Pnnm nickel diantimonide (101) deposited on P6$_{3}$mc gallium nitride (11$\bar{2}$0) | ML-r2SCAN+rVV10 (remark: this method failed a lab check) | separation work: 1.10 J/m^2
Cmcm Hf$_{3}$AlN(001) deposited on P$\bar{3}$1m ditantalum nitride (11$\bar{2}$$\bar{1}$) | ML-r2SCAN+rVV10 (remark: this method failed a lab check) | separation work: 3.97 J/m^2
Cmcm NaAlF4(010) on Fd-3m Si(100), fit 4 | ML-r2SCAN+rVV10 (remark: this method failed a lab check) | separation work: 0.22 J/m^2
P4/nmm ZrS(001) on P63/m Ca5P3O12F(0001) | ML-r2SCAN+rVV10 (remark: this method failed a lab check) | separation work: 0.49 J/m^2
R$\bar{3}$m AgScO$_{2}$(01$\bar{1}$2) deposited on P4$_{2}$/mnm tin dioxide (100), fit 2 | ML-r2SCAN+rVV10 (remark: this method failed a lab check) | separation work: 1.20 J/m^2
Pnma trinickel boride (011) deposited on Cmcm strontium pyrotantalate (010) | ML-r2SCAN+rVV10 (remark: this method failed a lab check) | separation work: 1.26 J/m^2
Pm$\bar{3}$m HfRu(110) deposited on Im$\bar{3}$m cesium(110) | ML-r2SCAN+rVV10 (remark: this method failed a lab check) | separation work: 1.02 J/m^2
P4/mmm NbRu(111) deposited on Fm$\bar{3}$m sodium iodide (100) | ML-r2SCAN+rVV10 (remark: this method failed a lab check) | separation work: 0.93 J/m^2
I4$_{1}$/amd tin(100) deposited on F$\bar{4}$3m beryllium sulfide (100) | ML-r2SCAN+rVV10 (remark: this method failed a lab check) | separation work: 0.55 J/m^2
R-3c CaCO3(10-14) on Pnma SnSe(100) | ML-r2SCAN+rVV10 (remark: this method failed a lab check) | separation work: 0.34 J/m^2
Pm$\bar{3}$m PrCd(110) deposited on Fd$\bar{3}$m silicon(110), fit 4 | ML-r2SCAN+rVV10 (remark: this method failed a lab check) | separation work: 2.51 J/m^2
Pbcn calcium metaborate (001) deposited on Cmc2$_{1}$ potassium triselenide (110) | ML-r2SCAN+rVV10 (remark: this method failed a lab check) | separation work: 0.32 J/m^2
I4/mmm Ba$_{3}$In$_{2}$O$_{6}$(001) deposited on P6$_{3}$/mmc molybdenum diselenide (0001) | ML-r2SCAN+rVV10 (remark: this method failed a lab check) | separation work: 0.42 J/m^2
Fm$\bar{3}$m lead telluride (100) deposited on Fm$\bar{3}$m aluminum(100), fit 2 | ML-r2SCAN+rVV10 (remark: this method failed a lab check) | separation work: 0.72 J/m^2
Imma SiB3(110) on Pnma SnSe(100) | ML-r2SCAN+rVV10 (remark: this method failed a lab check) | separation work: 1.49 J/m^2
P4/nmm SmSF(001) deposited on P4/mmm Ba$_{2}$Nb$_{5}$O$_{9}$(001) | ML-r2SCAN+rVV10 (remark: this method failed a lab check) | separation work: 1.05 J/m^2
I-42d ZnGeP2(110) on Pnma NdGaO3(100) | ML-r2SCAN+rVV10 (remark: this method failed a lab check) | separation work: 1.52 J/m^2
P6/mmm vanadium diboride (10$\bar{1}$1) deposited on P4$_{2}$/mnm tin dioxide (100) | ML-r2SCAN+rVV10 (remark: this method failed a lab check) | separation work: 1.96 J/m^2
Pnma titanium monosilicide (110) deposited on P6$_{3}$/mmc cadmium(0001) | ML-r2SCAN+rVV10 (remark: this method failed a lab check) | separation work: 1.50 J/m^2
Fd$\bar{3}$m ScNi$_{2}$(110) deposited on P6$_{3}$mc gallium nitride (11$\bar{2}$0) | ML-r2SCAN+rVV10 (remark: this method failed a lab check) | separation work: 2.84 J/m^2
Fm-3m Pt(100) on R-3m NaHF2(01-12) | ML-r2SCAN+rVV10 (remark: this method failed a lab check) | separation work: 0.36 J/m^2
I4/mmm TiAl3(001) on F-43m AlAs(110) | ML-r2SCAN+rVV10 (remark: this method failed a lab check) | separation work: 1.80 J/m^2
Fm$\bar{3}$m platinum(111) deposited on F$\bar{4}$3m beryllium telluride (110) | ML-r2SCAN+rVV10 (remark: this method failed a lab check) | separation work: 1.94 J/m^2
P6$_{3}$/mmc niobium diselenide (0001) deposited on R$\bar{3}$c rhodium trifluoride (10$\bar{1}$4) | ML-r2SCAN+rVV10 (remark: this method failed a lab check) | separation work: 0.91 J/m^2